# Neural-network predictions for possibly hypothetical materials

film of indium monoselenide (0001) (P63/mmc) on tetragonal hafnium oxide (100); ML-r²SCAN+rVV10 with HSE06 band edges; valence offset (film less substrate): 1.22 eV
film of rubidium manganese fluoride (100) on PZT 50/50 (110) [perovskite (100)]; ML-r²SCAN+rVV10 with HSE06 band edges; valence offset (film less substrate): -0.53 eV
film of Mg2NF(001) on K2PtS2(001); ML-r²SCAN+rVV10 with HSE06 band edges; valence offset (film less substrate): -0.53 eV
film of SrMg2N2(10-11) on mercuric fluoride (110); ML-r²SCAN+rVV10 with HSE06 band edges; valence offset (film less substrate): 2.08 eV
I4/m Ba2CaWO6(110) on Fd-3m Ge(100), fit 2; ML-r²SCAN+rVV10 with HSE06 band edges; valence offset (film less substrate): -3.64 eV
film of magnesium selenide (100) on gallium phosphide (100), fit 2; ML-r²SCAN+rVV10 with HSE06 band edges; valence offset (film less substrate): -0.96 eV
film of AlGaN2(010) [wurtzite (10-10)] on gadolinium niobate (110); ML-r²SCAN+rVV10 with HSE06 band edges (remark: 4f levels left out); valence offset (film less substrate): 1.14 eV
film of barium zirconate (110) on RbErS2(0001); ML-r²SCAN+rVV10 with HSE06 band edges (remark: 4f levels left out); valence offset (film less substrate): -3.94 eV
Pnma SrY2O4(100) on R-3m Ba2NF(0001); ML-r²SCAN+rVV10 with HSE06 band edges; valence offset (film less substrate): -2.52 eV
F-43m BP(110) on Pnma Ca2Si(011); ML-r²SCAN+rVV10 with HSE06 band edges; valence offset (film less substrate): -0.83 eV
film of Pb2OClF(010) on tetragonal barium titanate (100); ML-r²SCAN+rVV10 with HSE06 band edges; valence offset (film less substrate): -0.13 eV
film of magnesium selenide (100) on tetracalcium trialuminate (100); ML-r²SCAN+rVV10 with HSE06 band edges; valence offset (film less substrate): 2.50 eV
film of lithium zinc phosphide (110) on zinc gallium telluride (001), fit 2; ML-r²SCAN+rVV10 with HSE06 band edges; valence offset (film less substrate): 0.27 eV
F-43m BeSe(110) on I-42d AgInSe2(110); ML-r²SCAN+rVV10 with HSE06 band edges; valence offset (film less substrate): -0.47 eV
film of germanium difluoride (011) on tetragonal zirconia(101); ML-r²SCAN+rVV10 with HSE06 band edges; valence offset (film less substrate): 1.33 eV
Fm-3m CaSe(100) on P63/mmc YSF(0001); ML-r²SCAN+rVV10 with HSE06 band edges; valence offset (film less substrate): 1.37 eV
F-43m NbFeSb(110) on Pnma Sr2Si(100); ML-r²SCAN+rVV10 with HSE06 band edges; valence offset (film less substrate): 0.11 eV
film of calcium peroxide (001) on iron diselenide (010); ML-r²SCAN+rVV10 with HSE06 band edges; valence offset (film less substrate): -1.05 eV
Pnma ScAlO3(100) on P3221 SiO2(01-11); ML-r²SCAN+rVV10 with HSE06 band edges; valence offset (film less substrate): 0.86 eV
film of aluminum phosphide (110) on AlGa3N4(010) [wurtzite (11-20)]; ML-r²SCAN+rVV10 with HSE06 band edges; valence offset (film less substrate): 0.96 eV
film of rubidium azide (001) on rhombohedral gallium oxide (0001); ML-r²SCAN+rVV10 with HSE06 band edges; valence offset (film less substrate): 0.77 eV
film of germanium(100) on silver gallium selenide (101); ML-r²SCAN+rVV10 with HSE06 band edges; valence offset (film less substrate): 1.07 eV
film of ScNiBi(110) on copper tantalum telluride (110); ML-r²SCAN+rVV10 with HSE06 band edges; valence offset (film less substrate): 1.08 eV
Pnma BiCuS2(001) on Fm-3m Rb2O(111); ML-r²SCAN+rVV10 with HSE06 band edges; valence offset (film less substrate): -0.58 eV
film of copper aluminum disulfide (110) on barium peroxide (001), fit 2; ML-r²SCAN+rVV10 with HSE06 band edges; valence offset (film less substrate): 0.84 eV
film of barium telluride (100) on hexagonal cadmium sulfide (10-10); ML-r²SCAN+rVV10 with HSE06 band edges; valence offset (film less substrate): 0.76 eV
film of KDyS2(10-14) on tetragonal zirconia(001); ML-r²SCAN+rVV10 with HSE06 band edges (remark: 4f levels left out); valence offset (film less substrate): 2.81 eV
film of potassium hexafluorosilicate (111) on calcium tungstate (001); ML-r²SCAN+rVV10 with HSE06 band edges; valence offset (film less substrate): -1.72 eV
film of CaPdF6(12-32) on thallium iodide (010); ML-r²SCAN+rVV10 with HSE06 band edges; valence offset (film less substrate): -3.79 eV
Fm-3m BaF2(110) on I-42d CuGaS2(101); ML-r²SCAN+rVV10 with HSE06 band edges; valence offset (film less substrate): -3.87 eV
P63/mmc CuScO2(11-20) on I-4 Cu2ZnSnS4(100); ML-r²SCAN+rVV10 with HSE06 band edges; valence offset (film less substrate): -0.33 eV
film of magnesium titanate (0001) on antimony trisulfide (100); ML-r²SCAN+rVV10 with HSE06 band edges; valence offset (film less substrate): -1.17 eV